Rough figures, taken from calculations and perturbed at random

F on O's site next to Zr on Hf's site in monoclinic HfO2 [P21/c] was studied in approximate HSE06, where its association energy for neutral pair from neutral constituents (isolated defects minus complex) equals 0.48 eV.

The Bi–vacancy complex (Bi_Si–Va_Si) in diamond cubic Si [Fd-3m, cubic] was studied in approximate HSE06 (remark: the host may rearrange around v_Si(-2)), where its association energy for (Bi_Si–Va_Si)[−1] formed from Bi_Si[+1] + Va_Si[−2] (isolated defects minus complex) equals 1.88 eV.

Within approximate HSE06, the Ta–H complex (Ta_Zr–Hᵢ) in monoclinic ZrO₂ [P2₁/c, monoclinic] is found to have an association energy for (Ta_Zr–Hᵢ)[0] formed from Ta_Zr[+1] + Hᵢ[−1] (isolated defects minus complex) of 0.59 eV.

The B–Si complex (B_C–Si_C) in 4H-SiC was studied in approximate HSE06, where its association energy for (B_C–Si_C)[0] formed from B_C[0] + Si_C[0] (isolated defects minus complex) equals 0.86 eV.

F on O's site next to interstitial H in α-Al2O3 [R-3c] was studied in approximate HSE06, where its association energy for (F_O–Hᵢ)[−2] formed from F_O[−1] + Hᵢ[−1] (isolated defects minus complex) equals 0.77 eV.

Within approximate HSE06, the Y–Y complex (Y_Ca–Y_Ca) in fluorite CaF₂ is found to have an association energy for EF at midgap (isolated defects minus complex) of -0.15 eV.

The vacancy–vacancy complex (Va_Cd–Va_Cd) in sphalerite-type CdTe was studied in approximate HSE06 (remark: v_Cd–v_Cd(0) can rearrange into a lower defect; the host may rearrange around v_Cd–v_Cd(0); v_Cd–v_Cd can rearrange into a lower defect), where its association energy for neutral pair from neutral constituents (isolated defects minus complex) equals 1.01 eV.

Within approximate HSE06, Zn on Ga's site next to a vacancy of Ga in InGaZnO4 [P2/m] (an ordered alloy) (remark: Zn_Ga–v_Ga(+1) can rearrange into a lower defect; the host may rearrange around Zn_Ga–v_Ga(+1); the host may rearrange around v_Ga(0); v_Ga can rearrange into a lower defect) is found to have an association energy for (Zn_Ga–Va_Ga)[+1] formed from Zn_Ga[+1] + Va_Ga[0] (isolated defects minus complex) of 1.71 eV.

The Cu–N complex (Cu_Zn–N_O) in B4 ZnO was studied in approximate HSE06 (remark: the host may rearrange around N_O(+3)), where its association energy for EF at the VBM (isolated defects minus complex) equals 1.01 eV.

Within approximate HSE06, the Si–Si complex (Si_Hf–Si_Hf) in zircon-type HfSiO₄ is found to have an association energy for (Si_Hf–Si_Hf)[+1] formed from Si_Hf[0] + Si_Hf[+1] (isolated defects minus complex) of 1.24 eV.

Within approximate HSE06, the Ca–Ga complex (Ca_Al–Ga_Al) in wurtzite AlN is found to have an association energy for EF at midgap (isolated defects minus complex) of 0.1 eV.

Al on C's site next to Si on C's site in C [Fd-3m] was studied in approximate HSE06, where its association energy for neutral pair from neutral constituents (isolated defects minus complex) equals -1.61 eV.

Within approximate HSE06, F on O's site next to interstitial H in rutile SnO2 [P42/mnm] is found to have an association energy for EF at midgap (isolated defects minus complex) of -0.14 eV.

Within approximate HSE06, the Ti–H complex (Ti_Hf–Hᵢ) in ordered Hf₀.₅Zr₀.₅O₂ [Pc, monoclinic] (an ordered alloy) is found to have an association energy for (Ti_Hf–Hᵢ)[0] formed from Ti_Hf[−1] + Hᵢ[+1] (isolated defects minus complex) of 0.72 eV.

Within approximate HSE06, B on Si's site next to interstitial H in beta-Si3N4 [P63/m] is found to have an association energy for EF at midgap (isolated defects minus complex) of 1.6 eV.

Zn on Ga's site next to a vacancy of Ga in wurtzite GaN [P63mc] was studied in approximate HSE06 (remark: Zn_Ga–v_Ga(0) can rearrange into a lower defect; the host may rearrange around Zn_Ga–v_Ga(0); Zn_Ga–v_Ga can rearrange into a lower defect), where its association energy for neutral pair from neutral constituents (isolated defects minus complex) equals 1.46 eV.

Within approximate HSE06, the N–Nb complex (N_Se–Nb_W) in 2H-WSe₂ is found to have an association energy for (N_Se–Nb_W)[−1] formed from N_Se[0] + Nb_W[−1] (isolated defects minus complex) of -0.35 eV.

Ga on Sn's site next to K on Sn's site in α-SnO [P4/nmm] was studied in approximate HSE06, where its association energy for (Ga_Sn–K_Sn)[0] formed from Ga_Sn[+1] + K_Sn[−1] (isolated defects minus complex) equals 0.3 eV.

The Hf–F complex (Hf_Si–Fᵢ) in alpha-quartz SiO₂ was studied in approximate HSE06 (remark: the host may rearrange around Hf_Si–F_i(0); Hf_Si–F_i can rearrange into a lower defect; F_i can rearrange into a lower defect), where its association energy for neutral pair from neutral constituents (isolated defects minus complex) equals 0.92 eV.

The C–Si complex (C_As–Si_Ga) in CuAu-type In₀.₅Ga₀.₅As (an ordered alloy) was studied in approximate HSE06 (remark: C_As–Si_Ga(0) can rearrange into a lower defect), where its association energy for neutral pair from neutral constituents (isolated defects minus complex) equals 1.16 eV.

Within approximate HSE06, the As–vacancy complex (As_Ge–Va_O) in rutile GeO₂ [P4₂/mnm, tetragonal] is found to have an association energy for neutral pair from neutral constituents (isolated defects minus complex) of 1.09 eV.

Within approximate HSE06, the C–vacancy complex (C_P–Va_In) in zinc-blende InP (remark: C_P–v_In(0) can rearrange into a lower defect; C_P–v_In can rearrange into a lower defect; v_In(0) can rearrange into a lower defect; the host may rearrange around v_In(0); v_In can rearrange into a lower defect) is found to have an association energy for neutral pair from neutral constituents (isolated defects minus complex) of 2.11 eV.

Within approximate HSE06, the Ti–vacancy complex (Ti_Mg–Va_Mg) in periclase (MgO) is found to have an association energy for (Ti_Mg–Va_Mg)[−2] formed from Ti_Mg[0] + Va_Mg[−2] (isolated defects minus complex) of -0.05 eV.

Within approximate HSE06, the Cl–W complex (Cl_S–W_Mo) in molybdenite (MoS₂) [P6₃/mmc, hexagonal] is found to have an association energy for (Cl_S–W_Mo)[0] formed from Cl_S[0] + W_Mo[0] (isolated defects minus complex) of -0.21 eV.